These calculated values have been blurred a little, so none is exact

zinc-blende SiGe (space group F-43m), C atom occupying a Si site paired with a vacant Ge site, an ordered alloy | approximate HSE06 (remark: C_Si–v_Ge(-1) can rearrange into a lower defect; C_Si–v_Ge(-2) can rearrange into a lower defect) | -1/-2 transition level relative to the CBM (downward) -0.04 eV
wurtzite AlN (space group P63mc), one Ga atom in place of a host Al atom and Sc on the Al sublattice on neighbouring sites | approximate HSE06 (remark: at or just beyond a band edge in HSE06) | E_C − ε(0/-1) -0.15 eV
4H-SiC, O replacing a C atom next to substitutional Si on the C sublattice | approximate HSE06 | energy of the +2/0 transition below the conduction band bottom 1.06 eV
monoclinic HfO2 (space group P21/c), Nb_Hf substitutional defect with an extra N atom between lattice sites as its nearest neighbour | approximate HSE06 (remark: Nb_Hf–N_i can rearrange into a lower defect) | CBM-referenced depth of ε(+4/+3) 4.18 eV
wurtzite GaN (space group P63mc), Mn on Ga's site | approximate HSE06 | E_C − ε(+1/0) 2.46 eV
α-Al2O3, nearest-neighbor pair of an Y_Al substitution and Ga replacing an Al atom | approximate HSE06 | ε(0/-2) measured down from the conduction band edge 0.75 eV